Machine-learning estimates, not calculations

Compound	Space group	System	Theory	Remark	Result
polar orthorhombic HfO2	Pca21, no. 29	O_i–W_Hf pair	ML-predicted HSE06	shallow levels aren't counted	ε(0/2+) − E_v 1.81 eV
rhombohedral YOF	R-3m, no. 166	W interstitial migration, q=+6	surrogate r2SCAN	-	migration barrier 2.58 eV
tetragonal SrTiO3	-	N_i–V_Sr pair	estimated HSE06	shallow levels aren't counted	ε(2-/-) − E_v 2.21 eV
4H-SiC	P63mc, no. 186	K interstitial paired with vanadium replacing Si	ML-HSE06	-	binding energy of the complex (vanadium_Si′ + K_i• → (vanadium_Si–K_i)×, positive if bound) 0.96 eV